monolayer SnO on NiAl(110) was studied in ML-r²SCAN+rVV10 with HSE06 band edges (remark: this method failed a lab check), where its electron barrier equals 1.41 eV.
Within ML-r²SCAN+rVV10 with HSE06 band edges, Tl(0001)/ML GaS (remark: this method failed a lab check) is found to have an electron barrier of 0.32 eV.
Au(110)/ML α-In₂Se₃ (tetrahedral In down) was studied in ML-r²SCAN+rVV10 with HSE06 band edges (remark: this method failed a lab check), where its electron barrier equals 0.31 eV.
Mg(0001)/ML SnS was studied in ML-r²SCAN+rVV10 with HSE06 band edges (remark: this method failed a lab check), where its electron barrier equals 0.65 eV.
Within ML-r²SCAN+rVV10 with HSE06 band edges, Co(101̄0)/ML MoS₂ (remark: this method failed a lab check) is found to have an electron barrier of 0.68 eV.
Within ML-r²SCAN+rVV10 with HSE06 band edges, monolayer Sb2Te3 on Ti(11-20) (remark: this method failed a lab check) is found to have an electron barrier of -0.04 eV.
Pb(100)/ML SnSe was studied in ML-r²SCAN+rVV10 with HSE06 band edges (remark: this method failed a lab check), where its electron barrier equals 0.65 eV.
Within ML-r²SCAN+rVV10 with HSE06 band edges, NbC(100)/ML WSi₂N₄ (remark: this method failed a lab check) is found to have an electron barrier of 0.48 eV.
monolayer MoSi2N4 on Ag(100) was studied in ML-r²SCAN+rVV10 with HSE06 band edges (remark: this method failed a lab check), where its electron barrier equals 0.09 eV.
Within ML-r²SCAN+rVV10 with HSE06 band edges, Au(110)/ML PtS₂ (remark: this method failed a lab check) is found to have an electron barrier of 0.84 eV.
Cd(101̄0)/ML PtTe₂ was studied in ML-r²SCAN+rVV10 with HSE06 band edges (remark: this method failed a lab check), where its electron barrier equals 0.66 eV.
Mg(0001)/ML WSi₂N₄ was studied in ML-r²SCAN+rVV10 with HSE06 band edges (remark: this method failed a lab check), where its electron barrier equals 0.71 eV.
Within ML-r²SCAN+rVV10 with HSE06 band edges, TaC(100)/ML WSi₂N₄ (remark: this method failed a lab check) is found to have an electron barrier of 0.39 eV.
Within ML-r²SCAN+rVV10 with HSE06 band edges, monolayer PtS2 on Ag(111) (remark: this method failed a lab check) is found to have an electron barrier of 0.81 eV.
NiAl(110)/ML α-In₂Se₃ (octahedral In down) was studied in ML-r²SCAN+rVV10 with HSE06 band edges (remark: this method failed a lab check), where its electron barrier equals -0.15 eV.
Au(110)/ML MoSSe (S side down) was studied in ML-r²SCAN+rVV10 with HSE06 band edges (remark: this method failed a lab check), where its electron barrier equals 0.38 eV.
Within ML-r²SCAN+rVV10 with HSE06 band edges, ZrSiS/ML SnS₂ (remark: this method failed a lab check) is found to have an electron barrier of 0.26 eV.
Within ML-r²SCAN+rVV10 with HSE06 band edges, TaC(100)/ML SnSe (remark: this method failed a lab check) is found to have an electron barrier of 0.36 eV.
monolayer Sb2Te3 on Pd(110) was studied in ML-r²SCAN+rVV10 with HSE06 band edges (remark: this method failed a lab check), where its electron barrier equals 0.07 eV.
monolayer ZrS3 on Bi(0001) was studied in ML-r²SCAN+rVV10 with HSE06 band edges (remark: this method failed a lab check), where its electron barrier equals 0.10 eV.
Within ML-r²SCAN+rVV10 with HSE06 band edges, TaS₂/ML SnSe (remark: this method failed a lab check) is found to have an electron barrier of 1.57 eV.
Within ML-r²SCAN+rVV10 with HSE06 band edges, Nb₂CS₂/ML antimonene (remark: this method failed a lab check) is found to have an electron barrier of 1.59 eV.
Within ML-r²SCAN+rVV10 with HSE06 band edges, TiN(100)/ML GaSe (remark: this method failed a lab check) is found to have an electron barrier of 0.26 eV.
Within ML-r²SCAN+rVV10 with HSE06 band edges, monolayer WSe2 on Ti(11-20) (remark: this method failed a lab check) is found to have an electron barrier of 0.69 eV.
Ni(100)/ML α-In₂Se₃ (tetrahedral In down) was studied in ML-r²SCAN+rVV10 with HSE06 band edges (remark: this method failed a lab check), where its electron barrier equals 0.23 eV.
VTe₂/ML α-In₂Se₃ (tetrahedral In down) was studied in ML-r²SCAN+rVV10 with HSE06 band edges (remark: this method failed a lab check), where its electron barrier equals 0.87 eV.
Within ML-r²SCAN+rVV10 with HSE06 band edges, As(0001)/ML MoSSe (Se side down) (remark: this method failed a lab check) is found to have an electron barrier of 0.66 eV.
Within ML-r²SCAN+rVV10 with HSE06 band edges, Pb(111)/ML arsenene (remark: this method failed a lab check) is found to have an electron barrier of 0.59 eV.
monolayer ZrNCl on Zn(0001) was studied in ML-r²SCAN+rVV10 with HSE06 band edges (remark: this method failed a lab check), where its electron barrier equals 0.20 eV.
Within ML-r²SCAN+rVV10 with HSE06 band edges, TiN(100)/ML MoSSe (Se side down) (remark: this method failed a lab check) is found to have an electron barrier of 0.26 eV.
W(110)/ML BiOCl was studied in ML-r²SCAN+rVV10 with HSE06 band edges (remark: this method failed a lab check), where its electron barrier equals -0.41 eV.
Within ML-r²SCAN+rVV10 with HSE06 band edges, 1T-TaSe₂/ML TiS₃ (remark: this method failed a lab check) is found to have an electron barrier of 0.45 eV.